Estimates, from a fitted model

For each compound: ML-estimated volume per atom [Å³]; ML-estimated Debye temperature θ_D [K]; ML-estimated bulk modulus B [GPa]; ML-estimated formation enthalpy [eV/atom]
Sn7H5FO5Sr = 17.04 222 33 -1.08
Re5H4AgNO3S = 11.60 288 140 -0.49
P43212 Ce4InBiS9 = 24.6 258 61 -1.82
SrFeSbF = 20.5 266 60 -1.83
Ba3NbPSe3S10 = 26.5 206 26 -1.16
CuH6Br2O3 = 12.10 256 20 -0.88
La8Fe4Br7 = 28.9 189 37 -1.22
TlHg5I11 = 40.2 91.8 14 -0.38